Estimates from a network trained on simulations for known or invented materials (not first-principles results):

ML-r²SCAN+rVV10 with HSE06 band edges run on 1L Sb₂Te₃ supported on Ta(110) (remark: this method failed a lab check) finished: ΦBn = -0.1 eV
ML-DFT (LDA) run on Sc₂Mn₃Cu₃Te₅P₂S₅ [Amm2] finished: E_form = -0.6 eV per atom
ML-DFT-r2SCAN run on Ni₆BiAl(BO₃)₆ [R3̄], neutral Al vacancy, Al-rich chemical potentials finished: formation enthalpy = 11.9 eV
ML-r²SCAN+rVV10 run on NaLuSe₂ [R3̄m] finished: mh* = 0.7 m_0
ML-DFT-r2SCAN run on Ta2Fe17N3 [R-3m] finished: bulk modulus = 192 GPa
ML-DFT-r2SCAN run on Zr₆CoGe₂ [C2/m] finished: plasma frequency ωp = 2.7 eV
ML-DFT-HSE06 run on Rb₂PbNiF₆ [Fm3̄m] finished: high-frequency dielectric constant = 2.5
ML-r²SCAN+rVV10 with HSE06 band edges run on F4̄3m TiNiSn(110) with a Fm3̄m RbF(100) overlayer finished: valence band step from TiNiSn to RbF = -5.8 eV